Machine-learned estimates follow: all values approximate what the named method would give, and none is a calculation or measurement. Some random noise has been added.

If ML-estimated HSE06 is used for the Ni interstitial trapped by a complex of one vacancy and one Ge on adjoining lattice sites in silicon (remark: all defects neutral), the resulting interstitial-to-cluster binding energy is 3.90 eV.
With the ML-estimated HSE06 functional, the pair binding strength (energy by which the neutral pair lies below its separate neutral constituents) for an extra Mo atom between lattice sites as a nearest neighbour of substitutional Cu on the Ge site in germanium works out to about 1.9 eV.
With exchange and correlation described by ML-estimated HSE06, the interstitial trapping energy for one vanadium atom in an interstitial position bound to a complex of one vacancy and two As on adjoining lattice sites in Ge (remark: all defects neutral) is 3.0 eV.
With ML-estimated HSE06, the defect-defect binding energy for one Mo atom in place of a host Ge atom immediately neighbouring interstitial W in germanium (remark: all defects neutral) is 2.6 eV.
The short answer is that the ML-estimated HSE06 binding energy (separated minus paired, all defects neutral) for a pair of adjacent defects in Ge (Fd-3m) comprising an interstitial Pd atom and Si at a site normally held by Ge is 0.4 eV.
The short answer is that the ML-estimated HSE06 binding energy (neutral pair relative to its separate neutral parts, positive if bound) for the nearest-neighbour configuration of a single As atom replacing Si and N substituting for Ge in SiGe, ordered as zinc blende (the real alloy is random) is about 1.83 eV.
At the ML-estimated HSE06 level, the pair binding energy (neutral charge states, negative if unbound) for substitutional Sb on the Ge site and Ta at a site normally held by Ge side by side in SiGe, ordered as zinc blende (the real alloy is random) is 0.6 eV.
In ML-estimated HSE06, the interstitial detachment energy (cost of moving the added interstitial far from the cluster, all species neutral) associated with a dopant-vacancy complex of composition Bi3V in silicon after capturing the Ti interstitial is 1.3 eV.
ML-estimated HSE06 predicts the neutral-interstitial binding energy for a vacancy decorated with three Sn on adjacent substitutional sites in Si (Fd-3m) after capturing one O atom in an interstitial position to be 1.3 eV.
For the neutral-pair binding energy (positive when the pair is more stable than its separate neutral parts) of SiGe, ordered as zinc blende (the real alloy is random) with the In-on-Ge substitution sitting right next to one La atom in place of a host Si atom, ML-estimated HSE06 yields 0.79 eV.
Here the binding energy for interstitial Ag paired with P substituting for Si at nearest-neighbour distance in SiGe (F-43m) (remark: all defects neutral) is given by ML-estimated HSE06 as 0.3 eV.
In the case of the complex formed when a single Cl interstitial joins a vacant site bordered by three Si in substitutional positions in germanium, the attachment energy (one extra neutral interstitial joining a neutral cluster, positive if bound) from ML-estimated HSE06 is 3.0 eV.
At the ML-estimated HSE06 level, the defect-pair binding energy (all species neutral, positive for attraction) for SiGe, ordered as zinc blende (the real alloy is random) containing Sc occupying one Si site and Cu substituting for Si as nearest neighbours is 0.47 eV.
Property: pairwise binding energy; system: silicon with one Hf atom in place of a host Si atom sitting right next to Au on the Si sublattice (remark: all defects neutral); ML-estimated HSE06 value: about 0.87 eV.
For the pair stabilization energy (energy saved by combining two neutral defects into a neutral complex) for SiGe, ordered as zinc blende (the real alloy is random) containing As occupying one Ge site and one Mg atom in place of a host Ge atom as nearest neighbours, the ML-estimated HSE06 value is 1.5 eV.
